Machine-learning estimates, not calculations

hexagonal Cd(0001) on a cubic YNi2(100) substrate
functional: surrogate r2SCAN+rVV10
W_sep: 2.17 J m-2